| Compound | Symmetry | Method | Remark | Result |
|---|---|---|---|---|
| orthorhombic C5H6MnN8 | #43 | ML-HSE06 | - | estimated energy band gap 3.91 eV |
| tetragonal BaCaSi2P4 | #82 | ML-r2SCAN | without LO-TO splitting | maximum zone-center phonon frequency (no LO-TO splitting) 491 cm^-1 |